Crystal & Space group & Functional & Elastic modulus (E) [GPa] \\
\hline
BaTi2O6 & P-31m & ML-PBEsol & 87 \\
CuIrNi$_6$ & Imma & ML-r2SCAN & 264 \\